Estimates for ideal, clean interfaces

[ML-estimated r2SCAN+rVV10] P-6m2 WC(11-20) on P-6m2 WN(10-10): work of separation = 3.45 J/m2
[ML-estimated r2SCAN+rVV10] I41md NbP(001) on P63/m Nb3S4(10-10): work of separation = 3 J/m2
[ML-estimated r2SCAN+rVV10] Fm-3m Au(110) on P63/m PrBr3(10-10) (remark: this method failed a lab check: work of separation): work of separation = 0.39 J/m2
[ML-estimated r2SCAN+rVV10] R32 Ni3S2(10-11) on I4/mmm Ba2ZrO4(001) (remark: this method failed a lab check: work of separation): work of separation = 1.29 J/m2
[ML-estimated r2SCAN+rVV10] film of TiAl(001) on CsCl(110) (remark: this method failed a lab check: work of separation): work of separation = 0.47 J/m2
[ML-estimated r2SCAN+rVV10] Fm-3m Na2Se(111) on Cmcm BaZnOS(010): work of separation = 0.27 J/m2
[ML-estimated r2SCAN+rVV10] film of ZrAl3(101) on YSi(010): work of separation = 1.99 J/m2
[ML-estimated r2SCAN+rVV10] P63/mmc Ti3AlC2(0001) on Fm-3m BaTe(100) (remark: this method failed a lab check: work of separation): work of separation = 1.31 J/m2
[ML-estimated r2SCAN+rVV10] Be(0001) on TaSi2(0001) (C40 structure) (remark: this method has passed no lab check, and failed one on pairs that react): work of separation = 3.08 J/m2
[ML-estimated r2SCAN+rVV10] film of TiB2(0001) on NiSi(001): work of separation = 4.49 J/m2
[ML-estimated r2SCAN+rVV10] film of ZrSi2(010) on hexagonal CdSe(11-20) (remark: this method failed a lab check: work of separation): work of separation = 1.59 J/m2
[ML-estimated r2SCAN+rVV10] film of Pd4S(100) on Ta2Se(001): work of separation = 1.37 J/m2
[ML-estimated r2SCAN+rVV10] film of In(001) on PtGe2(110): work of separation = 1.29 J/m2
[ML-estimated r2SCAN+rVV10] Hf-terminated HfB2(0001)–AgMg(110) interface (remark: this method has passed no lab check, and failed one on pairs that react): work of separation = 3.01 J/m2
[ML-estimated r2SCAN+rVV10] film of HgIn(01-12) on HoTl(100): work of separation = 2.15 J/m2
[ML-estimated r2SCAN+rVV10] R-3m Bi(01-12) on I41md NbAs(103): work of separation = 0.99 J/m2
[ML-estimated r2SCAN+rVV10] film of trigonal Si3N4(10-10) on ScF3(110): work of separation = 2.32 J/m2
[ML-estimated r2SCAN+rVV10] film of Mo(110) on NbTe4(100): work of separation = 2.07 J/m2
[ML-estimated r2SCAN+rVV10] CeO2(110)–RuAl(110) interface (remark: this method failed a lab check: a work of adhesion's change between two substrates): work of separation = 2 J/m2
[ML-estimated r2SCAN+rVV10] NiAl(110) on PtCoO2(01−12) (delafossite structure) (remark: this method has passed no lab check, and failed one on pairs that react): work of separation = 2.55 J/m2
[ML-estimated r2SCAN+rVV10] film of VRh3(111) on GdGaO3(110) (remark: this method failed a lab check: work of separation): work of separation = 2.16 J/m2
[ML-estimated r2SCAN+rVV10] film of UO2F2(0001) on AlNbO4(001): work of separation = 0.29 J/m2
[ML-estimated r2SCAN+rVV10] P-3m1 Nd2O2Se(0001) on P63mc InN(10-10): work of separation = 1.19 J/m2
[ML-estimated r2SCAN+rVV10] film of Nb3Ge(111) on NiSi2(111): work of separation = 3.6 J/m2